Estimates, from a fitted model

Columns: ML-estimated energy gap [electron-volts]; ML-estimated thermal conductivity [W m⁻¹ K⁻¹]
MgZrS₃, 2.5, 2.25
Cs2TlGeCl6 [Fm-3m], 2.7, 0.478
Sr2SnSe4, 1.9, 0.94
Ca₂As₂O₇, 5.1, 3.92
Nd₂CrFeO₆, 1.9, 4.00
HoFeS₃, 0.79, 1.70
NaZn₄Sb₃O₁₂, 3.6, 3.49
Rb0.15Ca0.85Pd3O4 [Pm-3n], 0.22, 7.2
CoGeH₂O₄, 3.6, 3.23
SrCeAgSe3, 1.9, 1.02
ZnIn₂O₄, 3.1, 12.4
Ag₀.₀₆₄Cu₁.₅₃₆Zn₁.₂₅Sn₀.₉₈Se₄, 1.0, 2.32
Cs₂Si₃HgTe₈, 1.4, 0.475
EuDyAu₀.₀₆Cu₀.₉₄Se₃, 1.7, 1.14
CuCSNI₀.₀₀₈Br₀.₀₃₂, 3.9, 2.42
InSBr, 3.0, 1.79
Pr₀.₆Nd₀.₄CuO₂, 3.0, 2.97
K₀.₀₅Rb₀.₉₅CdCO₃F, 5.1, 1.69
LuRbTe₂, 2.5, 1.68
Rb₂LuSn₂P₃S₁₄, 2.6, 0.79
NaAgSb, 0.66, 2.48
VGdBr5O16, 3.4, 1.57
In₀.₆₅Ga₁.₃₅O₃, 3.9, 10.5
CsBiS₆, 1.7, 0.61